Estimated by a model fitted to DFT

crystal	space group	case	theory	remark	result
alpha-quartz SiO2	P3221	Nb on Si's site next to interstitial Li	ML-DFT-HSE06	shallow levels aren't counted	trap level E_t − E_v (0/-) 7.28 eV
c-silicon	-	interstitial vanadium atom paired with a substitutional bismuth dopant	estimated DFT-HSE06	-	complex binding energy (Fermi level in the middle of the gap, isolated defects minus complex) -0.15 eV
monoclinic hafnia	-	nearest-neighbor Mo_Hf–C_Hf pair	ML-predicted DFT-HSE06	shallow levels aren't counted	trap level E_t − E_v (0/-) 4.07 eV
β-Ga2O3	C2/m	interstitial Co next to interstitial Ga	surrogate DFT-HSE06	-	complex binding energy ((Co_i–Ga_i)^5+ formed from Co_i^2+ + Ga_i^3+, isolated defects minus complex) -1.63 eV
zinc-blende boron arsenide	-	Au_i diffusion, singly positive	estimated DFT-HSE06	-	migration barrier 1.18 eV
zinc-blende silicon carbide	-	nearest-neighbor Te_Si–Al_C pair	ML-DFT-HSE06	-	complex binding energy ((Al_C–Te_Si)^+ formed from Al_C^- + Te_Si^2+, isolated defects minus complex) 1.62 eV
theta-aluminum oxide	-	nearest-neighbor Te_O–Ga_Al pair	estimated DFT-HSE06	-	complex binding energy ((Ga_Al–Te_O)^0 formed from Ga_Al^0 + Te_O^0, isolated defects minus complex) 0.3 eV
B3 aluminum arsenide	-	nearest-neighbor Sc_Al–Cd_Al pair	surrogate DFT-HSE06	-	complex binding energy (Fermi level at the valence band maximum, isolated defects minus complex) 0.07 eV
wurtzite aluminum nitride	-	nearest-neighbor N_i–H_i pair	surrogate DFT-HSE06	-	complex binding energy ((H_i–N_i)^2+ formed from H_i^+ + N_i^+, isolated defects minus complex) -0.21 eV
hafnium orthosilicate	I4_1/amd, tetragonal	nearest-neighbor Vac_Hf–Be_Si pair	surrogate DFT-HSE06	shallow levels aren't counted	trap level E_t − E_v (2-/3-) 2.32 eV
h-BN	P63/mmc	Al on B's site next to Ba on B's site	estimated DFT-HSE06	-	complex binding energy ((Al_B–Ba_B)^0 formed from Al_B^0 + Ba_B^0, isolated defects minus complex) 0.89 eV
monoclinic zirconium dioxide	P2_1/c, monoclinic	nearest-neighbor P_O–Ca_Zr pair	ML-DFT-HSE06	shallow levels aren't counted	trap depth E_c − E_t (3+/+) 2.59 eV
CuAu-I ordered GaInAs2	P-4m2, tetragonal	nearest-neighbor O_i–Sn_Ga pair, ordered alloy	ML-DFT-HSE06	-	complex binding energy ((Sn_Ga–O_i)^+ formed from Sn_Ga^+ + O_i^0, isolated defects minus complex) -0.01 eV
HZO	Pc, monoclinic	nearest-neighbor Na_Hf–Ag_Zr pair, ordered alloy	ML-estimated DFT-HSE06	shallow levels aren't counted	trap level E_t − E_v (3-/4-) 1.95 eV
wurtzite zinc(II) oxide	P6_3mc, hexagonal	nearest-neighbor Ni_i–S_O pair	ML-predicted DFT-HSE06	shallow levels aren't counted	trap level E_t − E_v (+/0) 2.27 eV
zinc-blende gallium(III) arsenide	F-43m, cubic	nearest-neighbor Mg_Ga–Ga_As pair	ML-DFT-HSE06	-	complex binding energy (neutral defects, isolated defects minus complex) 0.9 eV
carbon	Fd-3m, cubic	nearest-neighbor C_i–Pt_C pair	ML-DFT-HSE06	shallow levels aren't counted	trap level E_t − E_v (2+/+) 0.37 eV